Estimates for ideal, clean interfaces

crystal; method; remark; W_sep [J/m^2]
Nb2B3(010) deposited on Au(100); estimated r2SCAN+rVV10; -; 3.46
MoSi2(110) deposited on AlAs(111)A; estimated r2SCAN+rVV10; this method failed a lab check: work of separation; 1.58
YCu5(10-10) deposited on InF3(10-14); estimated r2SCAN+rVV10; this method failed a lab check: work of separation; 3.53
Ni(001) on WB(110) (α-MoB structure); estimated r2SCAN+rVV10; this method has passed no lab check, and failed one on pairs that react; 4.32